Formula & Symmetry & System & Theory & Valence band maximum below the vacuum level [eV] \\
\hline
A-type scandium oxide & - & (01$\bar{1}$1) surface, from the bulk band edges & ML-r2SCAN & 6.3 \\
Be$_{2}$(BO$_{3}$)F & R$\bar{3}$c & (0001) surface, from the bulk band edges & ML-r2SCAN & 10.3 \\
Be$_{2}$Te$_{3}$O$_{8}$ & C2/c & (110) surface, from the bulk band edges & ML-r2SCAN & 6.5 \\
LaSbSiO$_{6}$ & P312 & (10$\bar{1}$0) surface, from the bulk band edges & ML-r²SCAN+rVV10 & 7.5 \\
Ba$_{2}$NiWH$_{6}$ & Fm$\bar{3}$m & (111) surface, from the bulk band edges & ML-HSE06 & 2.6 \\
NaBiPO$_{4}$·H$_{2}$O & Pmn2$_{1}$ & (100) surface, from the bulk band edges & ML-HSE06 & 6.7 \\
CsAsSe2F12 & P1 & (010) surface, from the bulk band edges & ML-HSE06 & 9.4 \\
LaCuO$_{2}$ & P2$_{1}$/c & (10$\bar{2}$) surface, from the bulk band edges & ML-HSE06 & 4.7 \\
BaVSe$_{4}$ & Pc & (010) surface, from the bulk band edges & ML-r2SCAN & 4.9 \\
Ca5TeSe4 & P-1 & (001) surface, from the bulk band edges & ML-HSE06 & 5.0 \\
Ba$_{5}$Ru$_{2}$O$_{10}$ & C222$_{1}$ & (011) surface, from the bulk band edges & ML-r2SCAN & 3.7 \\
ordered In$_{1.5}$Ga$_{0.5}$O$_{3}$ & R$\bar{3}$ & (11$\bar{2}$0) surface, from the bulk band edges & ML-HSE06 & 7.0 \\